Values estimated by a neural network for possibly hypothetical materials (not simulated directly).

Ba2ZnN2(001) covered by MgGeAs2(110), fit 2 / ML-r2SCAN+rVV10 with HSE06 band edges / conduction offset (film less substrate) -0.46 eV